# Output of a DFT surrogate for possibly hypothetical materials

compound; space group; functional; largest atomic moment [μB]
Bi2MnO6; P42/mnm; ML-r²SCAN; 2.92
CoNi2Si; P4/mmm; ML-r²SCAN; 1.30
LiMg2Cu4FeO8; P-4m2; ML-r2SCAN+U; 3.87
W12Ir2P7; P-6; ML-r²SCAN; 0.290
Cs2KCrH6; I4/mmm; ML-r²SCAN; 2.28
Cu2Hg2O5; P42/m; ML-r2SCAN+rVV10; 0.49
Cu7V; P-6m2; ML-r²SCAN; 1.74
AlNi2SnIr2Rh2; I4/mmm; ML-r²SCAN; 0.88